A fitted model's guesses

crystal  symmetry  case  functional  remark  result
CdInCrS₄  Imma  (112) face  ML-r2SCAN+D4  -  γ_surf 0.74 J/m^2
Mg₆SiSnO₁₀  P2  O vacancy (V(O)) diffusion, ion charge: -2, path: the easiest  ML-HSE06 on a learned potential's paths  -  migration barrier E_m 1.43 eV
Bi₂Ir₂O₇(100)/Ca₂Al₂O₅(010) stack  -  -  ML-r2SCAN+rVV10 with HSE06 band edges  this method failed a lab check  Schottky barrier height for electrons 2.94 eV
TeO₂–La₂O₃ glass (91.9 mol% TeO₂, 8.1 mol% La₂O₃)  -  -  ML-r2SCAN with HSE06's shift  a learned potential made the glass; this method failed a lab check  predicted optical gap E_opt from Tauc extrapolation 3.66 eV